Estimated by a model fitted to DFT

Q: What does estimated HSE06 give for C on O's site next to Te on O's site in polar orthorhombic HfO2?
A: The E_B (neutral) is 1.9 eV.

Task: estimate the ML-estimated HSE06 result for the F_As substitutional defect and the Al_In substitutional defect on neighbouring sites in In0.5Ga0.5As, with In and Ga in alternate (001) planes (the real alloy is mostly random).
Answer: energy gain upon Al_In(0) + F_As(0) → Al_In–F_As(0) 0.33 eV